Estimates for ideal, clean interfaces

formula, method, remark, W_sep [J/m²]
hexagonal FeSn (10-10)/hexagonal PbI2 (0001) interface, surrogate r²SCAN+rVV10, this method failed a lab check: work of separation, 0.3
hexagonal TaSi2 (10-10)/tetragonal PdS (101) interface, surrogate r²SCAN+rVV10, this method failed a lab check: work of separation, 2.8
B2 ErMg (110)/orthorhombic Cu3Ge (100) interface, surrogate r²SCAN+rVV10, -, 2.7
hexagonal Zr5Si3 (10-10)/hexagonal CaP (10-10) interface, surrogate r²SCAN+rVV10, this method failed a lab check: work of separation, 3.1